Predictions of a model fitted to DFT for known or invented materials

Within ML-r²SCAN with HSE06's shift, amorphous Hf17Sb22Se36Te25 (remark: a learned potential made the glass; this method failed a lab check) is found to have an estimated Tauc gap of 1.24 eV.
intermetallic K$_3$Hf$_9$In$_3$Sn$_8$ (#12) was studied in ML-r²SCAN+rVV10, where its formation energy per atom equals -0.36 eV/atom.
the As$_2$B$_4$Ba$_4$Mg$_4$Se$_{11}$ (211) surface (#88) (from the bulk band edges) was studied in ML-r²SCAN+rVV10, where its ionization potential equals 5.20 eV.
a-Nb$_{12.8}$Si$_{8.8}$Al$_{7.7}$Zr$_{7.3}$O$_{38}$N$_{25.3}$ was studied in ML-r²SCAN (remark: a learned potential made the glass), where its static dielectric constant ε$_0$ equals 18.2.
Within ML-r²SCAN with HSE06's shift, amorphous Si45Y22B21Ge12 oxide (remark: a learned potential made the glass; this method failed a lab check) is found to have an estimated Tauc gap of 6.16 eV.
The point defect Sb$_{\mathrm{Sn}}$ in PdSnS$_3$ (palladium tin sulfide) (#12) was studied in ML-r²SCAN+rVV10 with HSE06 band edges (remark: further charges may be stable), where its (0/-) defect level above the top of the valence band equals 1.57 eV.
Within ML-r²SCAN, amorphous HfO$_2$ with a Sc$_3$Sn overlayer (remark: a learned potential made the glass) is found to have an unrelaxed W$_{sep}$ of 3.48 J/m².
Within ML-r²SCAN+rVV10, intermetallic Sr$_2$Ni$_2$Cd (#65) is found to have an estimated band-gap energy of 0.00 eV.
amorphous ZrO$_2$ with a largely disordered PdSi overlayer was studied in ML-r²SCAN (remark: a learned potential made the glass; this method failed a lab check), where its WF_eff equals 3.98 eV.
Within ML-r²SCAN, a (001) slab of LiSr$_2$ScSi$_2$ (lithium strontium scandium silicide) (#115) is found to have a surface energy per unit area of 0.54 J/m².
Within ML-r²SCAN, NiBeSi (R3m) is found to have a shear modulus of 71 GPa.
Within ML-r²SCAN, LiMn(PSe4)(SeH) (P-1) is found to have an estimated band-gap energy of 0.14 eV.